Estimates for ideal, clean interfaces

{"formula": "ScNiBi (110) with a Li (110) overlayer", "xc": "surrogate r2SCAN+rVV10", "remark": "this method failed a lab check: work of separation", "W_sep [J m⁻²]": 1.43}